tetragonal Sr4As2O(001)/orthorhombic CaZrO3(010) interface by ML-r²SCAN+rVV10 (remark: this method failed a lab check) → work of interfacial separation 1.5 J/m^2